Cu (001) bonded to antifluorite-type Li₂O (110)
functional: ML-r2SCAN+rVV10 with HSE06 band edges
electron injection barrier: 3.50 eV